Within ML-DFT-r2SCAN, the Co12CuGe3(114) surface (P4/mmm) is found to have a workfunction of 4.8 eV. amorphous Nb0.96Zr0.04O2.48 was studied in ML-r2SCAN with HSE06's shift (remark: a learned potential made the glass; this method failed a lab check), where its predicted E_g (Tauc) equals 4.1 eV. Within ML-DFT-r2SCAN, a neutral vacancy on the nickel sublattice (V(Ni)) in Ni3GeAs (Pmmn) (nickel-rich environment) is found to have a ΔE_f of 0.5 eV. Within ML-r2SCAN+rVV10, Ba2Rh3Pt (R-3m) is found to have a rigidity modulus of 39 GPa.